Predictions of a model fitted to DFT for materials that may not exist

When a Fd3̄m LaRh₂(100) contact to I4̄2m Cu₂ZnGeSe₄(101) is calculated with ML-r2SCAN+rVV10 with HSE06 band edges (remark: this method failed a lab check), the electron barrier height is 0.16 eV. We ran ML-r2SCAN+rVV10 with HSE06 band edges on a P6/mmm NbAu₂(101̄0) contact to R3̄m Bi₂Te₃(0001) (remark: this method failed a lab check) and found that its electron barrier height is -0.68 eV. We ran ML-r2SCAN+rVV10 with HSE06 band edges on Fm-3m Ag(100) on P2/c GdTaO4(001) (remark: this method failed a lab check; 4f levels left out) and found that its electron barrier height is 1.01 eV. We ran ML-r2SCAN+rVV10 with HSE06 band edges on an Im3̄m V(110) contact to F4̄3m GaN(110) (remark: this method failed a lab check) and found that its electron barrier height is 0.53 eV.